Predictions of a model fitted to DFT for materials that may not exist

glassy Te-As-Si (35 at.% As and 29 at.% Si, balance Te) by ML-DFT-r2SCAN (remark: a learned potential made the glass) -> static k value 13.7
amorphous SiO2/HfO2 with an oxide layer of 75% Na and 25% Tb by ML-DFT-r2SCAN (remark: a learned potential made the glass; this method failed a lab check; the HfO2 is largely crystalline) -> Vth shift -1.353 V
Hg₀.₀₆₂₅Zn₀.₃₇₅Cd₀.₅₆₂₅S₀.₁₈₇₅Se₀.₈₁₂₅/Ga₀.₀₆₂₅In₀.₉₃₇₅P interface grown on In₀.₀₆₂₅Al₀.₉₃₇₅Sb(001) by ML-HSE06 + spin-orbit coupling (remark: this method failed a lab check) -> ΔEv (Hg₀.₀₆₂₅Zn₀.₃₇₅Cd₀.₅₆₂₅S₀.₁₈₇₅Se₀.₈₁₂₅ relative to In₀.₉₃₇₅Ga₀.₀₆₂₅P) -0.41 eV
monoclinic C₈H₆Br₂HgN₄ (P2₁/c) by ML-r2SCAN+rVV10 -> estimated VBM–CBM gap 2.43 eV
orthorhombic La₂Y₄Hf₄P₆Rh₁₁ (Pmmn) by ML-DFT-r2SCAN -> enthalpy of formation -1.25 eV/atom
monolayer WSi2N4 on Ru(10-10) by ML-r2SCAN+rVV10 with HSE06 band edges (remark: this method failed a lab check) -> n-type Schottky barrier 0.64 eV
glassy aluminum titanium tantalum oxide (Ti/(Al+Ti+Ta) = 0.32, Ta/(Al+Ti+Ta) = 0.21) by ML-r2SCAN with HSE06's shift (remark: a learned potential made the glass; this method failed a lab check) -> estimated Tauc bandgap Eg 4.32 eV
(101) orthorhombic Ba₂GeS₃ surface (Pnma), from the bulk band edges by ML-r2SCAN+rVV10 -> ionization energy 3.83 eV
Na₀.₅K₀.₅NbO₃/Bi₀.₅Y₀.₅ScO₃ interface grown on KTaO₃(001) by an ML model of a dielectric-dependent hybrid + spin-orbit coupling (remark: this method failed a lab check) -> ΔEv (K₀.₅Na₀.₅NbO₃ relative to Y₀.₅Bi₀.₅ScO₃) -0.75 eV
amorphous Fe76Zr10La8Cu6 oxide by ML-r2SCAN+rVV10 (remark: a learned potential made the glass) -> dens. 5.46 g/cc
monoclinic Ir₂Zn₆Ga (C2/m) by ML-DFT-r2SCAN -> plasma frequency 5.15 eV
(001) monoclinic Rb₄Fe₂O₅ surface (P2₁/c) by ML-DFT-r2SCAN -> ionization energy 2.44 eV
YZn2Si (Pnma) by ML-DFT-r2SCAN -> G-modulus 60 GPa
amorphous Mg29Ga28Hf23Cu20 oxide by ML-r2SCAN+rVV10 (remark: a learned potential made the glass) -> elastic modulus 117 GPa
LuV31C31H (Cm) by ML-DFT-r2SCAN -> estimated VBM–CBM gap 0.00 eV
β-Ga₂O₃/β-Ga₀.₇₅Al₁.₂₅O₃ interface grown on β-Al₀.₅Ga₁.₅O₃(2̄01) by an ML model of a dielectric-dependent hybrid + spin-orbit coupling (remark: this method failed a lab check) -> ΔEc (β-Al₁.₂₅Ga₀.₇₅O₃ relative to β-Ga₂O₃) 1.06 eV